Crystal & Symmetry & Case & Functional & Remark & Result \\
\hline
AgZn3GaS5 & P1 & As on S's site & an ML model of the study of a defect (r²SCAN, against HSE06's band edges) & further charges may be stable & defect formation energy at mid-gap under the most favorable growth conditions 0.95 eV \\
beryllium tungstate (BeWO$_{4}$) & P2/c, #13 & O$_\text{Be}$, in the growth that favours it most & ML-r²SCAN with HSE06 band edges & further charges may be stable & formation energy with the Fermi level at midgap 3.88 eV \\
Ag$_{2}$SnGeS$_{4}$ & Pmn2$_{1}$, #31 & H$_\text{i}$, in the growth that favours it most & ML-r²SCAN with HSE06 band edges & further charges may be stable & formation energy with the Fermi level at midgap 1.41 eV \\
KTO (KTaO$_{3}$) & Pnma, #62 & Va$_\text{O}$, in the growth that favours it most & ML-r²SCAN with HSE06 band edges & further charges may be stable & formation energy with the Fermi level at midgap -2.05 eV \\
tin sesquioxide (Sn$_{2}$O$_{3}$) & R-3, #148 & S$_\text{O}$, in the growth that favours it most & ML-r²SCAN+rVV10 with HSE06 band edges & further charges may be stable & formation energy with the Fermi level at midgap 0.57 eV \\
K$_{3}$Ni$_{2}$F$_{7}$ & Pnna, #52 & Ni$_\text{i}$, in the growth that favours it most & ML-r²SCAN with HSE06 band edges & further charges may be stable & formation energy with the Fermi level at midgap 2.57 eV \\
MgZn7O8 & Cm & V on Mg's site, in the growth that favours it most & ML-r²SCAN with HSE06 band edges & further charges may be stable & formation energy with the Fermi level at midgap -1.06 eV \\
AlMoF$_{6}$ & Fm-3m, #225 & Va$_\text{Mo}$, in the growth that favours it most & ML-r²SCAN with HSE06 band edges & further charges may be stable & formation energy with the Fermi level at midgap 1.82 eV \\